# Properties predicted by machine learning for possibly hypothetical materials (not simulated directly)

W$_3$Nb$_2$Ta$_3$ [Immm, No. 71] / ML-DFT-r2SCAN / ρλ 7 ×10⁻¹⁶ Ω m²
GaTaSi [P3$_2$12, No. 153] / ML-DFT-r2SCAN / ρλ 18 ×10⁻¹⁶ Ω m²
Fe$_4$Ta [Fmmm, No. 69] / ML-DFT-r2SCAN / ρλ 12 ×10⁻¹⁶ Ω m²
Al$_6$InRh$_6$ [Immm, No. 71] / ML-DFT-r2SCAN / ρλ 17 ×10⁻¹⁶ Ω m²
La2AlCrCo4Ge4C2 [Cm] / ML-DFT-r2SCAN / ρλ 33 ×10⁻¹⁶ Ω m²
RhCoTa$_4$ [P4/mcc, No. 124] / ML-DFT-r2SCAN / ρλ 16 ×10⁻¹⁶ Ω m²
Ni2MnTe6 [Fm-3m] / ML-r²SCAN+rVV10 / ρλ 21 ×10⁻¹⁶ Ω m²
Al$_6$Sn$_2$Sc$_3$ [Pnma, No. 62] / ML-DFT-r2SCAN / ρλ 26 ×10⁻¹⁶ Ω m²
Al$_2$Mg [Pmmn, No. 59] / ML-DFT-r2SCAN / ρλ 8 ×10⁻¹⁶ Ω m²
Sr3Au4Si2 [C2/m] / ML-DFT-r2SCAN / ρλ 24 ×10⁻¹⁶ Ω m²
In$_2$Cu$_5$C$_3$ [R-3m, No. 166] / ML-DFT-r2SCAN / ρλ 17 ×10⁻¹⁶ Ω m²
Au$_2$AgZn$_3$Ca$_3$ [I4/mmm, No. 139] / ML-DFT-r2SCAN / ρλ 15 ×10⁻¹⁶ Ω m²
Sc4FeNiAs2 [Pm] / ML-DFT-r2SCAN / ρλ 45 ×10⁻¹⁶ Ω m²
Au$_{29}$Bi$_{22}$In$_7$EuCa$_{15}$ [C2, No. 5] / ML-r²SCAN+rVV10 / ρλ 47 ×10⁻¹⁶ Ω m²
Mg$_{15}$Eu [P-6m2, No. 187] / ML-DFT-r2SCAN / ρλ 21 ×10⁻¹⁶ Ω m²
Rh4YbSb3 [Pm] / ML-DFT-r2SCAN / ρλ 24 ×10⁻¹⁶ Ω m²